In place of calculations or measurements, all entries below give a machine-learned model's estimate of what the named method would yield. Some random noise has been added.

Result for substitutional In at the Be/Si(110) interface (remark: an idealized interface), ML-predicted DFT (r2SCAN) level, segregation energy (best interface site versus semiconductor bulk, negative values favour pile-up): -1.4 eV.
The value we adopt for the ML-predicted DFT (r2SCAN) segregation energy of the P_Si substitutional defect at the buried interface of RhSi-covered SiGe(110) (remark: an idealized interface) is -1.0 eV.
Next is a single Cu interstitial sitting between the CaGe2 film and the Si(111) surface (remark: an idealized interface), where ML-predicted DFT (r2SCAN) puts the minimum segregation energy (interface minus semiconductor interior, at the most favourable site) at -0.8 eV.
Method: ML-predicted DFT (r2SCAN); property: segregation energy (negative when the best interface site is more stable than a site inside the semiconductor); structure: the Rh/Ge(001) heterointerface hosting the O_i defect (remark: an idealized interface); value: -0.9 eV.
